tetragonal SnF₄(001)/cubic ZnTe(110) interface by ML-r2SCAN+rVV10 (remark: this method failed a lab check) => work of separation 0.2 J/m²
BaCa₂MgSi₂O₈ (P3̄), As on the Si site by ML-r2SCAN with HSE06 band edges (remark: further charges may be stable) => transition level above valence band (+1/0) 4.2 eV
Hg₃Ta₄O₁₂ (R3m), interstitial Ta, in the growth regime where the defect forms most readily by ML-r2SCAN with HSE06 band edges (remark: further charges may be stable) => formation energy with Fermi level in mid gap 1.6 eV
Hf₂Re₅Al₃ (R3̄m) by ML-DFT-r2SCAN => shear modulus 80 GPa